ML estimates for possibly hypothetical materials (not calculations).

| formula | theory | remark | electron barrier [eV] |
|---|---|---|---|
| InAlAs$_{2}$(001) with an Au$_{5}$Sn overlayer | ML-r2SCAN with HSE06 band edges | this method failed a lab check | 0.70 |
| Ga$_{2}$AsP(001) with a Nb$_{3}$Ga overlayer | ML-r2SCAN with HSE06 band edges | this method failed a lab check | 0.98 |
| boron phosphide (001) with an YSn$_{3}$ overlayer | ML-r2SCAN with HSE06 band edges | this method failed a lab check | 0.87 |
| gallium nitride (000-1) with a VIr overlayer | ML-r2SCAN with HSE06 band edges | this method failed a lab check | 0.53 |
| AlGaN$_{2}$(10-10) with a hafnium digermanide overlayer | ML-r2SCAN with HSE06 band edges | this method failed a lab check | 1.41 |
| gallium arsenide (110) with a Zr$_{2}$Ni overlayer | ML-r2SCAN with HSE06 band edges | this method failed a lab check | 0.51 |
| diamond(100) with a strontium overlayer | ML-r2SCAN with HSE06 band edges | this method failed a lab check | 4.24 |
| CdZnTe$_{2}$(110) with a Pd$_{2}$As overlayer | ML-r2SCAN with HSE06 band edges | this method failed a lab check | 0.71 |